A fitted model's guesses for real and hypothetical materials (not calculations):

crystal & space group & system & method & median heat-carrier MFP [nm] \\
\hline
Ca3 Mo2 O10 S1 & #148 & 300 K & ML-r²SCAN & 15.5 \\
Ac1 Mg2 N4 V1 & #31 & 300 K & ML-r²SCAN & 90 \\